Machine-learning estimates, not calculations

{"compound": "GaN", "space_group": "P63mc", "system": "Cr migration by the interstitial mechanism, wurtzite, charge +1", "method": "surrogate HSE06", "migration barrier [eV]": 1.41}
{"compound": "ferroelectric orthorhombic hafnium dioxide", "system": "Re_Hf–S_O center", "method": "estimated HSE06", "remark": "shallow levels aren't counted", "(2−/3−) charge transition level above the VBM [eV]": 5.21}
{"compound": "4H-carborundum", "system": "Ta_Si–Fᵢ center", "method": "surrogate HSE06", "binding energy of the complex for Ta_Si⁰ + Fᵢ⁻ → (Ta_Si–Fᵢ)⁻ (> 0 is attractive) [eV]": 0.76}
{"compound": "α-aluminium oxide", "space_group": "R3̄c, no. 167", "system": "Mg_Al–Sn_Al center", "method": "ML-estimated HSE06", "binding energy of the complex for Mg_Al⁻ + Sn_Al⁺ → (Mg_Al–Sn_Al)⁰ (> 0 is attractive) [eV]": 0.57}
{"compound": "elemental silicon (Si)", "space_group": "Fd3̄m, no. 227", "system": "Si-vacancy-assisted migration of Si-site Mg, diamond-cubic, charge state -2", "method": "ML-predicted r2SCAN", "migration barrier [eV]": 1.88}
{"compound": "monoclinic zirconium oxide", "system": "W_Zr–Niᵢ center", "method": "ML-estimated HSE06", "binding energy of the complex for W_Zr⁻ + Niᵢ⁰ → (W_Zr–Niᵢ)⁻ (> 0 is attractive) [eV]": 0.62}
{"compound": "alpha-quartz SiO2", "space_group": "P3221", "system": "interstitial F next to interstitial Na", "method": "surrogate HSE06", "remark": "shallow levels aren't counted", "(+/0) charge transition level above the VBM [eV]": 0.89}
{"compound": "β-gallia", "space_group": "C2/m, no. 12", "system": "Mo_Ga–Ta_Ga center", "method": "ML-predicted HSE06", "binding energy of the complex for Mo_Ga⁺ + Ta_Ga²⁺ → (Mo_Ga–Ta_Ga)³⁺ (> 0 is attractive) [eV]": -0.59}